Machine-learning estimates (not calculations):

With ML-r2SCAN+rVV10, we obtain for the (101̄7) surface plane of KTi₉GaO₁₉ (No. 160) an ionization energy of 5.69 eV.
With ML-r2SCAN+rVV10, we obtain for the (1 1 1) surface plane of MgZn₃Cd₄Se₈ (No. 8) an ionization energy of 5.98 eV.
With ML-r2SCAN, we obtain for the (0001) surface plane of ScIn₇O₁₂ (No. 148) an ionization energy of 6.36 eV.
With ML-r2SCAN, we obtain for the (0 1 0) surface plane of HfSnO₃ (No. 55) an ionization energy of 5.34 eV.
Calculations on the (110) surface of KLaTe2 (I4/mcm) with ML-r2SCAN+rVV10 yield an ionization energy of 3.59 eV.
With ML-r2SCAN+rVV10, we obtain for the (1 0 1̄) surface plane of diindium trisulfide (No. 11) an ionization energy of 6.50 eV.
Calculations on the (2 1 0) surface plane of AgScS₂ (No. 227) with ML-r2SCAN+rVV10 yield an ionization energy of 5.51 eV.
With ML-r2SCAN, we obtain for the (1 1 1) surface plane of CaY₂Se₄ (No. 10) an ionization energy of 5.45 eV.
With ML-r2SCAN, we obtain for the (010) surface of CaC2 (C2/m) an ionization energy of 4.92 eV.
Calculations on the (1 1 1) surface plane of triberyllium dinitride (No. 224) with ML-PBEsol yield an ionization energy of 4.58 eV.
With ML-r2SCAN+U+rVV10, we obtain for the (0 0 1) surface plane of manganese dinitrate (No. 14) an ionization energy of 7.63 eV.
Calculations on the (1 0 0) surface plane of ZnRuO₄ (No. 82) with ML-r2SCAN yield an ionization energy of 6.90 eV.